Surrogate-model predictions

* zircon-type HfSiO4 (100)/trigonal BaZnO2 (10-10) interface: ML-estimated r2SCAN+rVV10 work of separation per unit area 1.8 J/m2
* cubic KCl (110)/cubic ZnSe (110) interface: ML-estimated r2SCAN+rVV10 work of separation per unit area 0.31 J/m2
* cubic LaN (100)/hexagonal BN (0001) interface: ML-estimated r2SCAN+rVV10 work of separation per unit area 0.42 J/m2
* hexagonal YCu5 (10-10)/orthorhombic LiC (101) interface: ML-estimated r2SCAN+rVV10 (remark: this method failed a lab check: work of separation) work of separation per unit area 1.39 J/m2
* R-3c LaCuO3(11-20) on P4/mmm MnAl(001): ML-estimated r2SCAN+rVV10 work of separation per unit area 4.28 J/m2
* PbFCl-type LaSF (001)/orthorhombic OsP2 (101) interface: ML-estimated r2SCAN+rVV10 work of separation per unit area 1.28 J/m2
* tetragonal Ti5Te4 (110)/hcp Er (0001) interface: ML-estimated r2SCAN+rVV10 work of separation per unit area 1.84 J/m2
* Pm-3m ZrIr3(100) on F-43m CdSe(100): ML-estimated r2SCAN+rVV10 (remark: this method failed a lab check: work of separation) work of separation per unit area 2.6 J/m2
* Fm-3m Pd(111) on C2/c BiO2(11-1): ML-estimated r2SCAN+rVV10 (remark: this method failed a lab check: work of separation) work of separation per unit area 1.52 J/m2
* rhombohedral Ti2O3 (11-20)/cubic TbHg (111) interface: ML-estimated r2SCAN+rVV10 work of separation per unit area 2.3 J/m2
* orthorhombic KNbO3 (010)/tetragonal AlInP2 (100) [zincblende (110)] interface: ML-estimated r2SCAN+rVV10 work of separation per unit area 1.48 J/m2
* α-Ti3AlC2 (0001)/tetragonal NbAs (101) interface: ML-estimated r2SCAN+rVV10 work of separation per unit area 3.7 J/m2
* hexagonal Ru (0001)/hexagonal Mg (0001) interface: ML-estimated r2SCAN+rVV10 work of separation per unit area 3.03 J/m2
* rhombohedral GeSb2Te4 (0001)/monoclinic PbTi3O7 (001) interface: ML-estimated r2SCAN+rVV10 work of separation per unit area 0.3 J/m2
* cubic MgAu (110)/hexagonal Nb3S4 (10-10) interface: ML-estimated r2SCAN+rVV10 work of separation per unit area 1.64 J/m2
* monoclinic SrNb2O6 (010)/tetragonal CuGaS2 (110) interface: ML-estimated r2SCAN+rVV10 work of separation per unit area 0.54 J/m2
* cubic BaF2 (110)/cubic GeTe (110) interface: ML-estimated r2SCAN+rVV10 work of separation per unit area 0.28 J/m2
* tetragonal CoSn2 (110)/D03 Fe3Al (111) interface: ML-estimated r2SCAN+rVV10 work of separation per unit area 3.52 J/m2
* cubic ScAs (100)/bcc K (110) interface: ML-estimated r2SCAN+rVV10 work of separation per unit area 0.67 J/m2
* α-Pa (101)/antiperovskite Ti3InN (111) interface: ML-estimated r2SCAN+rVV10 work of separation per unit area 3.49 J/m2
* orthorhombic ScAlN2 (010) [wurtzite (10-10)]/orthorhombic Sc2Te3 (001) interface: ML-estimated r2SCAN+rVV10 work of separation per unit area 1.24 J/m2
* delafossite PtCoO2 (0001)/CsCl-type HoHg (110) interface: ML-estimated r2SCAN+rVV10 work of separation per unit area 4.96 J/m2
* cubic CaSe (100)/cubic ZnSe (110) interface: ML-estimated r2SCAN+rVV10 work of separation per unit area 0.29 J/m2
* Pb(111) on BaO-ended BaSnO3(001) (cubic perovskite structure): ML-estimated r2SCAN+rVV10 (remark: this method failed a lab check: a work of adhesion's change between two substrates) interface separation energy 0.54 J/m2